Surrogate-model predictions

- monoclinic HfO2 (space group P21/c, monoclinic), Mo–K complex (Mo_Hf–K_i): ML-HSE pair binding energy for Mo_Hf^3- + K_i^0 → (Mo_Hf-K_i)^3- (positive = bound) 1.22 eV